Estimates for ideal, clean interfaces

P6322 Ni3N(10-11) on I4/mmm HfH2(101)
functional: ML-estimated r²SCAN+rVV10
ideal work of separation (W_sep): 3.6 J/m^2

Pd(100) deposited on GaS(0001)
functional: ML-estimated r²SCAN+rVV10
remark: this method failed a lab check: work of separation
ideal work of separation (W_sep): 1.2 J/m^2

Ti2AlN(0001) deposited on Nb2C(100)
functional: ML-estimated r²SCAN+rVV10
ideal work of separation (W_sep): 3.6 J/m^2

VP(10-10) deposited on NdCd(100)
functional: ML-estimated r²SCAN+rVV10
ideal work of separation (W_sep): 2.5 J/m^2

RuAl(110) on TiAl-ended Ti3AlC(111) (antiperovskite structure)
functional: ML-estimated r²SCAN+rVV10
remark: this method has passed no lab check, and failed one on pairs that react
separation work: 4.8 J/m^2

WN(10-10) deposited on BeS(110)
functional: ML-estimated r²SCAN+rVV10
remark: this method failed a lab check: work of separation
ideal work of separation (W_sep): 0.4 J/m^2

Nb4O5(100) deposited on HfMo2(111)
functional: ML-estimated r²SCAN+rVV10
ideal work of separation (W_sep): 4.2 J/m^2

YZn(100) deposited on cubic HfO2(111)
functional: ML-estimated r²SCAN+rVV10
remark: this method failed a lab check: work of separation
ideal work of separation (W_sep): 1.6 J/m^2

TiO2(100) (P42/mnm) deposited on NaF(100)
functional: ML-estimated r²SCAN+rVV10
ideal work of separation (W_sep): 0.2 J/m^2

TiSi2(001) (Cmcm) deposited on Ti2O(01-11)
functional: ML-estimated r²SCAN+rVV10
ideal work of separation (W_sep): 3.3 J/m^2

Pm-3m NbRh3(100) on Pnnm Pd2B(010)
functional: ML-estimated r²SCAN+rVV10
ideal work of separation (W_sep): 4 J/m^2

V3B4(001) deposited on LaOCl(001)
functional: ML-estimated r²SCAN+rVV10
remark: this method failed a lab check: work of separation
ideal work of separation (W_sep): 1 J/m^2

PtCoO2(0001) deposited on NbGe2(0001)
functional: ML-estimated r²SCAN+rVV10
ideal work of separation (W_sep): 5.7 J/m^2

AuSn4(001) deposited on Zn(0001)
functional: ML-estimated r²SCAN+rVV10
ideal work of separation (W_sep): 1 J/m^2

Fm-3m Pd(111) on Pnma PtSi(101)
functional: ML-estimated r²SCAN+rVV10
ideal work of separation (W_sep): 3.6 J/m^2

BaNb4O6(001) deposited on Li(110)
functional: ML-estimated r²SCAN+rVV10
ideal work of separation (W_sep): 1.8 J/m^2

P6322 Ni3N(0001) on P-3m1 CaI2(0001)
functional: ML-estimated r²SCAN+rVV10
remark: this method failed a lab check: work of separation
ideal work of separation (W_sep): 0.4 J/m^2

cubic NbN(100) deposited on Nb3B2(110)
functional: ML-estimated r²SCAN+rVV10
ideal work of separation (W_sep): 3.2 J/m^2

CdTe(100) deposited on HfPdSn(110)
functional: ML-estimated r²SCAN+rVV10
ideal work of separation (W_sep): 1.6 J/m^2

Sr(111) deposited on SrVO3(110) (cubic perovskite type)
functional: ML-estimated r²SCAN+rVV10
remark: this method has passed no lab check, and failed one on pairs that react
separation work: 1.5 J/m^2

BaAg2(112) deposited on Ni2Si(001)
functional: ML-estimated r²SCAN+rVV10
ideal work of separation (W_sep): 2.2 J/m^2

Tb(0001) deposited on Nb(100)
functional: ML-estimated r²SCAN+rVV10
ideal work of separation (W_sep): 3.1 J/m^2

P-3m1 TiTe2(0001) on I4/mcm Hf2Si(101)
functional: ML-estimated r²SCAN+rVV10
ideal work of separation (W_sep): 1.4 J/m^2

Mo2N(001) deposited on cubic GeTe(100)
functional: ML-estimated r²SCAN+rVV10
remark: this method failed a lab check: work of separation
ideal work of separation (W_sep): 1.9 J/m^2

Pmmn Cu3Ge(100) on Pnma GeS(100)
functional: ML-estimated r²SCAN+rVV10
remark: this method failed a lab check: work of separation
ideal work of separation (W_sep): 0.8 J/m^2

YSe(100) deposited on Ir(111)
functional: ML-estimated r²SCAN+rVV10
ideal work of separation (W_sep): 3.1 J/m^2

hexagonal Si3N4(10-10) deposited on CaSO4(001)
functional: ML-estimated r²SCAN+rVV10
ideal work of separation (W_sep): 0.7 J/m^2

Nb3Si(100) deposited on ZnGa2S4(100)
functional: ML-estimated r²SCAN+rVV10
remark: this method failed a lab check: work of separation
ideal work of separation (W_sep): 2.5 J/m^2

In(101) deposited on Rb2P3(111)
functional: ML-estimated r²SCAN+rVV10
remark: this method failed a lab check: work of separation
ideal work of separation (W_sep): 0.5 J/m^2

P212121 BeO2H2(101) on P63mc BeO(10-10)
functional: ML-estimated r²SCAN+rVV10
ideal work of separation (W_sep): 1.1 J/m^2

ZrH2(101) deposited on MgSiAs2(001)
functional: ML-estimated r²SCAN+rVV10
remark: this method failed a lab check: work of separation
ideal work of separation (W_sep): 1.8 J/m^2

Pm-3m LaPd3(100) on R-3m CuGaO2(01-12)
functional: ML-estimated r²SCAN+rVV10
remark: this method failed a lab check: work of separation
ideal work of separation (W_sep): 1.6 J/m^2